Approximate values from a learned model for possibly hypothetical materials (not first-principles results).

Sc3AlO6 [#148], chlorine dopant on an oxygen site (Cl_O), in the growth environment that most promotes this defect; ML-r2SCAN with HSE06 band edges (remark: further charges may be stable); formation energy with Fermi level in mid gap: 0.84 eV
LaPtSbO6 [P-31c], O vacancy, in the growth that favours it most; ML-r2SCAN with HSE06 band edges (remark: further charges may be stable); formation energy with Fermi level in mid gap: 2.09 eV
calcium molybdenum oxide [#88], nitrogen dopant on an oxygen site (N_O), in the growth environment that most promotes this defect; ML-r2SCAN with HSE06 band edges (remark: further charges may be stable); formation energy with Fermi level in mid gap: 2.59 eV
Y3ONS2 [#12], magnesium dopant on an yttrium site (Mg_Y), in the growth environment that most promotes this defect; ML-r2SCAN with HSE06 band edges (remark: further charges may be stable); formation energy with Fermi level in mid gap: 1.63 eV
CdZnTe2 [#122], cadmium vacancy (V_Cd), in the growth environment that most promotes this defect; ML-r2SCAN+rVV10 with HSE06 band edges (remark: further charges may be stable); formation energy with Fermi level in mid gap: 0.72 eV
Mg2Ti3O8 [#186], interstitial hydrogen (H_i); an ML model of the study of a defect (r2SCAN, against HSE06's band edges) (remark: further charges may be stable); defect's formation energy in mid-gap, under the growth that favours it: -0.69 eV
RbNa2BO3 [#59], fluorine dopant on an oxygen site (F_O), in the growth environment that most promotes this defect; ML-r2SCAN with HSE06 band edges (remark: further charges may be stable); formation energy with Fermi level in mid gap: 0.82 eV
Mg2VN3 [#64], vanadium vacancy (Vac_V), in the growth environment that most promotes this defect; ML-r2SCAN with HSE06 band edges (remark: further charges may be stable); formation energy with Fermi level in mid gap: 5.64 eV